Approximate values: calculated results with some random noise added.

Going by approximate HSE06, the interfacial segregation energy (Si bulk reference) for O in an interfacial interstitial site of the Si₀.₇₅Ge₀.₂₅/Si(110) heterostructure (1.19·10¹⁴ at./cm²) (remark: the alloy is an ordered stand-in) should be about -0.19 eV.
Our approximate r2SCAN+rVV10 with HSE06 band edges estimate of the barrier height Φ_Bp for strontium metasilicate (111̄) [C2/c] with a tantalum(110) [Im3̄m] overlayer (remark: this method failed a lab check: a barrier's change between two metals on one substrate) is about 4.71 eV.
In approximate r2SCAN+rVV10 with HSE06 band edges, the conduction-band offset (PbFI minus MoSTe) associated with 1L-PbFI/1L-MoSTe is about -0.90 eV.
Going by approximate r2SCAN with HSE06 band edges, the barrier height Φ_Bp for pentamagnesium digallide deposited on germanium(110) (remark: this method failed its lab check) should be about 0.14 eV.
The approximate r2SCAN (VASP, relaxed, force limit: 0.01) data give the n-SBH change for the Se-doped a-Ti₀.₅₀Si₀.₅₀/Si contact (sample 10, dopant on Si site 9 in the film, coordination 5 Ti + 1 Si) as 0.14 eV.
The valence-band offset (HfSe₃ minus GeSb₂Te₄) for GST124(0001) [R3̄m] with a hafnium triselenide (001) [P2₁/m] overlayer, according to approximate r2SCAN+rVV10 with HSE06 band edges, is about -0.5 eV.
The approximate HSE06 + spin-orbit coupling valence-band offset (In₀.₇₅Ga₀.₂₅P minus Cd₀.₀₆₂₅Mg₀.₉₃₇₅Se) for the InGaP (In content 75%)/CdMgSe (Cd content 6.25%) interface on GaAs₀.₆₂₅Sb₀.₃₇₅(110) is 1.28 eV.
With approximate r2SCAN+rVV10, the work of separation W_sep for titanium monosilicide (001) [Pnma]/bismuth selenide (0001) [R3̄m] (remark: this method failed a lab check: work of separation) is about 0.74 J/m².
Density functional theory with approximate HSE06 puts the metastable donor level (0/+) below E_c for the Cl–Al complex (Cl_Se–Al_Zn) in zinc selenide (ZnSe) (remark: the host may rearrange around Al_Zn–Cl_Se(0)) at 0.80 eV.
In this work, the metastable donor level (0/+) above E_v for the O–Ge complex (Oᵢ–Ge_Al) in α-Al₂O₃ (R3̄c, No. 167) at the approximate HSE06 level is 4.03 eV.
Based on approximate r2SCAN, the acceptor level (-/0) above E_v for the vacancy–Zn complex (V_Ga–Zn_Ga) in indium gallium zinc oxide (InGaZnO₄) (P2/m, No. 10, alloy with ordered site occupancy) (remark: the host may rearrange around Zn_Ga–v_Ga(0); the host may rearrange around Zn_Ga–v_Ga(-1)) is estimated at about 0.86 eV.
Based on approximate HSE06, the maximum saddle-point energy of jumps in which the solute moves for V_O-mediated F_O diffusion in bixbyite Sc₂O₃ (Ia3̄, No. 206, q=+1) (remark: At the highest saddle the closed shell isn't the lowest electronic state) is estimated at about 2.43 eV.
Question: For the N–Mg complex (N_O–Mg_Si) in alpha-quartz SiO₂ (remark: Mg_Si–N_O can rearrange into a lower defect), what is the E_bind for (Mg_Si-N_O) (q = -1) from Mg_Si (q = -1) + N_O (q = 0) (positive = bound) in approximate PBE0? Answer: about 1.73 eV.
Property: valence-band offset (PbTi₃O₇ minus TeO₂); system: P21/m PbTi3O7(001) on P41212 TeO2(110); approximate r2SCAN+rVV10 with HSE06 band edges value: -0.27 eV.
With the approximate r2SCAN functional, the E_bind for (Mg_Zr-Y_Zr) (q = -3) from Mg_Zr (q = -2) + Y_Zr (q = -1) (positive = bound) for the Y–Mg complex (Y_Zr–Mg_Zr) in monoclinic ZrO₂ (P2₁/c, No. 14) works out to -0.1 eV.
Using approximate HSE06, we find that the E_bind for (Hᵢ-Hᵢ) (q = 0) from Hᵢ (q = -1) + Hᵢ (q = +1) (positive = bound) for the H–H complex (Hᵢ–Hᵢ) in alpha-CaF₂ is about 3.53 eV.
The approximate HSE06 interfacial segregation energy (Si bulk reference) for Ge on (110) Si with P substitution for either Ge or Si at the interface (1.59·10¹⁴ at./cm²) is -0.02 eV.
